Surrogate-model predictions

ML-predicted r2SCAN+rVV10 run on Pt3Si(10-1)/Ta4AlC3(0001) junction finished: work of separation (WoS) = 4.56 J/m2
ML-predicted r2SCAN+rVV10 run on CaAg(010)/Pd(111) junction finished: work of separation (WoS) = 2.97 J/m2
ML-predicted r2SCAN+rVV10 run on RbTbS2(10-11)/SnO2(100) junction finished: work of separation (WoS) = 0.53 J/m2
ML-predicted r2SCAN+rVV10 run on Ti3AlN(110)/Ba2ZnN2(001) junction (remark: this method failed a lab check: work of separation) finished: work of separation (WoS) = 2.53 J/m2
ML-predicted r2SCAN+rVV10 run on Sr(111) on a CaMoO4(001) substrate (remark: this method failed a lab check: a work of adhesion's change between two substrates) finished: interfacial cleavage energy = 1.14 J/m2
ML-predicted r2SCAN+rVV10 run on Pm-3m MgAu(110) on P63/mmc ZrNi3(0001) finished: work of separation (WoS) = 2.9 J/m2
ML-predicted r2SCAN+rVV10 run on P4/nmm SnO(001) on P-3m1 MgO2H2(0001) finished: work of separation (WoS) = 0.21 J/m2
ML-predicted r2SCAN+rVV10 run on TaGe2(10-11)/MgCN2(01-12) junction (remark: this method failed a lab check: work of separation) finished: work of separation (WoS) = 0.6 J/m2
ML-predicted r2SCAN+rVV10 run on Ta(110) on a Mg-terminated MgB2(0001) substrate (remark: this method has passed no lab check, and failed one on pairs that react) finished: interfacial cleavage energy = 3.07 J/m2
ML-predicted r2SCAN+rVV10 run on Ti2O(10-10)/SnS2(0001) junction (remark: this method failed a lab check: work of separation) finished: work of separation (WoS) = 4.44 J/m2
ML-predicted r2SCAN+rVV10 run on Bi3Se4(0001)/LiGa(110) junction finished: work of separation (WoS) = 1.22 J/m2
ML-predicted r2SCAN+rVV10 run on Pm-3m VIr3(100) on C2/c BiVO4(010) (remark: this method failed a lab check: work of separation) finished: work of separation (WoS) = 2.5 J/m2
ML-predicted r2SCAN+rVV10 run on HfC(100)/In(101) junction finished: work of separation (WoS) = 1.49 J/m2
ML-predicted r2SCAN+rVV10 run on t-HfO2(100)/Mg2Si(110) junction finished: work of separation (WoS) = 1.61 J/m2
ML-predicted r2SCAN+rVV10 run on Al3Sc(111) on a LaPO4(001) substrate (remark: this method failed a lab check: a work of adhesion's change between two substrates) finished: interfacial cleavage energy = 0.83 J/m2
ML-predicted r2SCAN+rVV10 run on P4/mmm TiAlN2(001) [rock salt (100)] on Pnnm OsP2(010) (remark: this method failed a lab check: work of separation) finished: work of separation (WoS) = 2.44 J/m2
ML-predicted r2SCAN+rVV10 run on trigonal SiO2(01-11)/Ag2GeO3(001) junction finished: work of separation (WoS) = 2.41 J/m2
ML-predicted r2SCAN+rVV10 run on B13C2(0001)/Ti(0001) junction finished: work of separation (WoS) = 5.7 J/m2
ML-predicted r2SCAN+rVV10 run on hexagonal Co(10-10)/LaRu2(111) junction finished: work of separation (WoS) = 2.99 J/m2
ML-predicted r2SCAN+rVV10 run on SiC(110) [F-43m]/Cu3VS4(110) junction finished: work of separation (WoS) = 1.38 J/m2
ML-predicted r2SCAN+rVV10 run on WP2(010)/Sr2NI(10-11) junction (remark: this method failed a lab check: work of separation) finished: work of separation (WoS) = 0.74 J/m2
ML-predicted r2SCAN+rVV10 run on KPrO2(10-14)/PbS(100) junction finished: work of separation (WoS) = 0.49 J/m2
ML-predicted r2SCAN+rVV10 run on P-3m1 AgScSe2(10-10) on Pnnm InS(010) finished: work of separation (WoS) = 1.05 J/m2
ML-predicted r2SCAN+rVV10 run on Al(111) on an Y2Si2O7(110) substrate (remark: this method failed a lab check: a work of adhesion's change between two substrates) finished: interfacial cleavage energy = 1 J/m2
ML-predicted r2SCAN+rVV10 run on LaPt2(111)/ZrIr3(111) junction finished: work of separation (WoS) = 4.06 J/m2
ML-predicted r2SCAN+rVV10 run on PtSb(10-11)/TaAs2(20-1) junction finished: work of separation (WoS) = 1.78 J/m2
ML-predicted r2SCAN+rVV10 run on Pnma SnSe(100) on P42/nmc ZrO2(001) finished: work of separation (WoS) = 0.35 J/m2
ML-predicted r2SCAN+rVV10 run on Y3Ge4(001)/α-W(110) junction finished: work of separation (WoS) = 3.34 J/m2
ML-predicted r2SCAN+rVV10 run on HgCdTe2(100) [zincblende (110)]/BeS(100) junction finished: work of separation (WoS) = 0.5 J/m2
ML-predicted r2SCAN+rVV10 run on MgMoN2(0001)/CaNb2O6(100) junction finished: work of separation (WoS) = 3.16 J/m2
ML-predicted r2SCAN+rVV10 run on NbIr3(110)/MgAg(110) junction finished: work of separation (WoS) = 3.8 J/m2
ML-predicted r2SCAN+rVV10 run on TiIr3(110)/Ca4P2O(001) junction (remark: this method failed a lab check: work of separation) finished: work of separation (WoS) = 2.32 J/m2